Surrogate-model predictions

C2/m Sr2Ru3O10(10-1) covered by P63/mmc Hf(0001) was studied in ML-estimated r2SCAN+rVV10, where its work of separation (WoS) equals 7.6 J/m^2.

Within ML-estimated r2SCAN+rVV10, Pbcn W2C(101) on I4/mmm Ba2ZrO4(110) (remark: this method failed a lab check: work of separation) is found to have a work of separation (WoS) of 2.18 J/m^2.

Within ML-estimated r2SCAN+rVV10, a Pb(001)/LiTaO3(11−20) (lithium niobate structure) stack (remark: this method failed a lab check: a work of adhesion's change between two substrates) is found to have an interfacial cleavage energy of 0.45 J/m^2.

Within ML-estimated r2SCAN+rVV10, P63mc BeO(11-20) covered by P-3m1 SrMg2Bi2(10-11) is found to have a work of separation (WoS) of 0.45 J/m^2.

Pm-3m PrMg(110) covered by Pm-3m PaIr3(111) was studied in ML-estimated r2SCAN+rVV10, where its work of separation (WoS) equals 3.24 J/m^2.

Within ML-estimated r2SCAN+rVV10, C2/m Pt3Si(10-1) on F-43m AlAs(110) (remark: this method failed a lab check: work of separation) is found to have a work of separation (WoS) of 2.05 J/m^2.

Within ML-estimated r2SCAN+rVV10, F-43m GaAs(100) covered by Fm-3m Co2MnSi(110) (remark: this method failed a lab check: work of separation) is found to have a work of separation (WoS) of 2.31 J/m^2.

Within ML-estimated r2SCAN+rVV10, F-43m ScPdSb(100) covered by I4/mmm SrGa4(112) (remark: this method failed a lab check: work of separation) is found to have a work of separation (WoS) of 1.72 J/m^2.

P63/mcm Y5Si3(0001) on P-3m1 SrMg2Bi2(0001) was studied in ML-estimated r2SCAN+rVV10 (remark: this method failed a lab check: work of separation), where its work of separation (WoS) equals 2.16 J/m^2.

Fm-3m Rb2Te(110) covered by P63/mmc Co(0001) was studied in ML-estimated r2SCAN+rVV10 (remark: this method failed a lab check: work of separation), where its work of separation (WoS) equals 0.8 J/m^2.

Pnma TiSi(001) covered by P6422 TaSi2(10-10) was studied in ML-estimated r2SCAN+rVV10, where its work of separation (WoS) equals 3.34 J/m^2.

Within ML-estimated r2SCAN+rVV10, Fm-3m Cu(100) on P41212 SiO2(001) (remark: this method failed a lab check: work of separation) is found to have a work of separation (WoS) of 1.64 J/m^2.